# Machine-learning estimates (not calculations)

Within ML-r2SCAN meta-GGA, Sc₆PtP₂S₃ in C2/m is found to have a bandwidth of hyperbolic dispersion of 0.000 eV.
Sr₉Mg₈In₄Pt₁₂ in P1 was studied in ML-r2SCAN meta-GGA, where its bandwidth of hyperbolic dispersion equals 0.000 eV.
Within ML-r2SCAN meta-GGA, Hf6SnSi in P4/mmm is found to have a bandwidth of hyperbolic dispersion of 0.000 eV.
Within ML-r2SCAN meta-GGA, AlB8 in P-3m1 is found to have a bandwidth of hyperbolic dispersion of 0.001 eV.
Within ML-r2SCAN meta-GGA, LaY₃Co in C2/m is found to have a bandwidth of hyperbolic dispersion of 0.000 eV.
Within ML-r2SCAN meta-GGA, LaMg₅Pd₂ in Immm is found to have a bandwidth of hyperbolic dispersion of 0.000 eV.
Within ML-r2SCAN meta-GGA, Mg₂Sc₄InGaCuPd₁₁ in I4̄m2 is found to have a bandwidth of hyperbolic dispersion of 0.000 eV.
Within ML-r2SCAN meta-GGA, AlZr₆Pt in Amm2 is found to have a bandwidth of hyperbolic dispersion of 0.000 eV.
Within ML-r2SCAN meta-GGA, Ag₉Sn in C2/m is found to have a bandwidth of hyperbolic dispersion of 0.000 eV.
Within ML-r2SCAN+rVV10, Ag3SiSe4 in I-42m is found to have a bandwidth of hyperbolic dispersion of 0.000 eV.
Within ML-r2SCAN meta-GGA, In₈Ga₂Al in C2/m is found to have a bandwidth of hyperbolic dispersion of 0.000 eV.
Within ML-r2SCAN meta-GGA, La₄Ba₃V in P4/mmm is found to have a bandwidth of hyperbolic dispersion of 0.000 eV.
CoCu in P4/nmm was studied in ML-r2SCAN meta-GGA, where its bandwidth of hyperbolic dispersion equals 0.000 eV.
Sr₃Cu₇In₂ in Pmma was studied in ML-r2SCAN meta-GGA, where its bandwidth of hyperbolic dispersion equals 0.000 eV.
PrMnRhSi2 in I-4m2 was studied in ML-r2SCAN meta-GGA, where its bandwidth of hyperbolic dispersion equals 0.000 eV.
Nb₂AlCr₃Pd₆Au₇ in P3m1 was studied in ML-r2SCAN meta-GGA, where its bandwidth of hyperbolic dispersion equals 0.000 eV.